Approximate values from a learned model for known or invented materials.

Crystal & Space group & Method & Result \\
\hline
Sc$_2$Fe$_3$Ga$_4$ & I-4 & ML-r²SCAN & Drude plasma frequency 2.10 eV \\
Ba$_2$Zn$_4$MnAs$_3$ & P-4m2 & ML-r²SCAN & Drude plasma frequency 2.07 eV \\
SrNi$_2$Sb$_2$ & I4/mmm & ML-r²SCAN & Drude plasma frequency 4.53 eV \\
CoPd2S2 & Ibam & ML-r²SCAN & Drude plasma frequency 2.67 eV \\
TaRhRuPt & Pmmm & ML-r²SCAN & Drude plasma frequency 5.50 eV \\
Y$_3$Si$_4$Pd$_9$W$_2$ & P-3c1 & ML-r²SCAN & Drude plasma frequency 2.33 eV \\
Ti2AlSi & P4/mmm & ML-r²SCAN & Drude plasma frequency 4.58 eV \\
Cs$_6$Cu$_6$Te$_4$Se$_2$S$_3$ & Cmmm & ML-r2SCAN+rVV10 & Drude plasma frequency 1.79 eV \\
ScRh3Mn7 & R-3c & ML-r²SCAN & Drude plasma frequency 1.90 eV \\
Ba2N2At & C2/c & ML-r2SCAN+rVV10 & Drude plasma frequency 1.18 eV \\
Gd$_2$Ir$_{12}$B$_7$ & P-6 & ML-r²SCAN & Drude plasma frequency 2.41 eV \\
Ag2CrSi & P4mm & ML-r²SCAN & Drude plasma frequency 3.96 eV \\
Ca$_9$CuNi$_2$Ag$_9$ & P4mm & ML-r²SCAN & Drude plasma frequency 4.53 eV \\
Ta$_2$ZnN & P6$_3$/mmc & ML-r2SCAN, from the Fermi surface & direction-averaged plasma frequency 4.52 eV \\
Al$_2$V$_3$Ni$_{15}$Sn$_3$W$_4$ & I-4m2 & ML-r²SCAN & Drude plasma frequency 2.29 eV \\
orthorhombic SrLaNi2Sn4 & Amm2 & ML-r²SCAN & Drude plasma frequency 4.02 eV \\
Ti$_{16}$AlFe$_{18}$Sb$_5$ & Immm & ML-r²SCAN & Drude plasma frequency 2.06 eV \\
TaMn3Pt12 & Amm2 & ML-r²SCAN & Drude plasma frequency 3.33 eV \\
InPd$_4$Sb$_2$ & I4/mcm & ML-r²SCAN & Drude plasma frequency 4.29 eV \\
ZrIrSn & P-62m & ML-r²SCAN & Drude plasma frequency 2.60 eV \\
CsSr$_2$Tl$_4$Si$_4$Pd$_6$ & Pmma & ML-r2SCAN, from the Fermi surface & direction-averaged plasma frequency 3.46 eV \\
Y2MgAu & P4/mmm & ML-r²SCAN & Drude plasma frequency 3.73 eV \\
MnCoGe$_2$ & P2$_1$/m & ML-r²SCAN & Drude plasma frequency 2.98 eV \\
Mg$_2$B$_{25}$ & P-4n2 & ML-r²SCAN & Drude plasma frequency 2.51 eV \\